Estimates for ideal, clean interfaces

cubic YPt3(110) on a cubic CuI(110) substrate by ML-estimated r2SCAN+rVV10 (remark: this method failed a lab check: work of separation) → work of separation 1.66 J/m²
L12 NbIr3(100) on a D03 LaMg3(100) substrate by ML-estimated r2SCAN+rVV10 → work of separation 3.68 J/m²
tetragonal Nb5Te4(110) on a monoclinic Hf2Te(001) substrate by ML-estimated r2SCAN+rVV10 → work of separation 1.29 J/m²
P63mc CuI(11-20) on I-42d CuGaSe2(101) by ML-estimated r2SCAN+rVV10 → work of separation 0.36 J/m²
Sn-terminated Zr2SnC(0001)/Pt(001) interface by ML-estimated r2SCAN+rVV10 (remark: this method has passed no lab check, and failed one on pairs that react) → work of separation 4.18 J/m²
Ta2C(0001)/Ni(111) interface by ML-estimated r2SCAN+rVV10 (remark: this method has passed no lab check, and failed one on pairs that react) → work of separation 5.62 J/m²
NiSi(111)/Zr(0001) interface by ML-estimated r2SCAN+rVV10 (remark: this method has passed no lab check, and failed one on pairs that react) → work of separation 4.26 J/m²
cubic CsHgF3(100) on a cubic FeSi(100) substrate by ML-estimated r2SCAN+rVV10 → work of separation 1.93 J/m²
rhombohedral Y2C(0001) on a trigonal BaMg2Bi2(10-11) substrate by ML-estimated r2SCAN+rVV10 (remark: this method failed a lab check: work of separation) → work of separation 1.08 J/m²
δ-NbN(100) on a tetragonal Ca2ZnN2(001) substrate by ML-estimated r2SCAN+rVV10 (remark: this method failed a lab check: work of separation) → work of separation 1.39 J/m²
rock-salt PaAs(100) on an α-Mg3Sb2(01-11) substrate by ML-estimated r2SCAN+rVV10 (remark: this method failed a lab check: work of separation) → work of separation 0.68 J/m²
Pm-3m SrHg(100) on Fm-3m CaSe(100) by ML-estimated r2SCAN+rVV10 (remark: this method failed a lab check: work of separation) → work of separation 0.53 J/m²
rhombohedral KErTe2(10-14) on a perovskite YScO3(100) substrate by ML-estimated r2SCAN+rVV10 → work of separation 0.88 J/m²
PbFCl-type LaSF(001) on an orthorhombic RuP2(101) substrate by ML-estimated r2SCAN+rVV10 → work of separation 1.29 J/m²
CsCl-type NdCd(100) on a cubic RbBr(100) substrate by ML-estimated r2SCAN+rVV10 (remark: this method failed a lab check: work of separation) → work of separation 0.36 J/m²
fcc Au(100) on a rhombohedral PtTe(0001) substrate by ML-estimated r2SCAN+rVV10 → work of separation 1.22 J/m²
F-43m ScPtSb(110) on Fm-3m MgO(100) by ML-estimated r2SCAN+rVV10 → work of separation 0.67 J/m²
bcc Nb(100) on an α-Cr2O3(10-11) substrate by ML-estimated r2SCAN+rVV10 (remark: this method failed a lab check: work of separation) → work of separation 3.39 J/m²
R-3c Ni3C(01-12) on Pnma YAlO3(110) by ML-estimated r2SCAN+rVV10 (remark: this method failed a lab check: work of separation) → work of separation 1.76 J/m²
monoclinic Nb6C5(11-1) on a cubic HfO2(111) substrate by ML-estimated r2SCAN+rVV10 (remark: this method failed a lab check: work of separation) → work of separation 1.8 J/m²
orthorhombic Zr3AlN(001) on an orthorhombic Ca3SiO(110) substrate by ML-estimated r2SCAN+rVV10 (remark: this method failed a lab check: work of separation) → work of separation 1.59 J/m²
Pm-3m TiRu(111) on P-6m2 MoC(11-20) by ML-estimated r2SCAN+rVV10 → work of separation 4.4 J/m²
P6222 NbSi2(10-10) on Fm-3m Fe3Al(110) by ML-estimated r2SCAN+rVV10 → work of separation 3.56 J/m²
hexagonal NbN(10-11) on an orthorhombic CaZrO3(001) substrate by ML-estimated r2SCAN+rVV10 (remark: this method failed a lab check: work of separation) → work of separation 2.23 J/m²
P-3m1 TiTe2(0001) on R-3m RbTmS2(0001) by ML-estimated r2SCAN+rVV10 (remark: this method failed a lab check: work of separation) → work of separation 0.28 J/m²
orthorhombic Hf3AlN(001) on a fcc Al(111) substrate by ML-estimated r2SCAN+rVV10 → work of separation 2.65 J/m²
Fm-3m RbF(100) on Fm-3m Na2Se(111) by ML-estimated r2SCAN+rVV10 → work of separation 0.42 J/m²
Pm-3m CoAl(100) on I4mm Pb2ZrTiO6(110) [perovskite (100)] by ML-estimated r2SCAN+rVV10 (remark: this method failed a lab check: work of separation) → work of separation 3.81 J/m²
hcp Er(10-11) on a rock-salt LaBi(100) substrate by ML-estimated r2SCAN+rVV10 → work of separation 1.67 J/m²
orthorhombic Cu2GeTe3(010) on an orthorhombic NaAlF4(010) substrate by ML-estimated r2SCAN+rVV10 (remark: this method failed a lab check: work of separation) → work of separation 0.18 J/m²
body-centered tetragonal In(101) on a rhombohedral In6WO12(0001) substrate by ML-estimated r2SCAN+rVV10 (remark: this method failed a lab check: work of separation) → work of separation 0.78 J/m²
cubic HoTl(100) on an orthorhombic BaI2(001) substrate by ML-estimated r2SCAN+rVV10 (remark: this method failed a lab check: work of separation) → work of separation 0.8 J/m²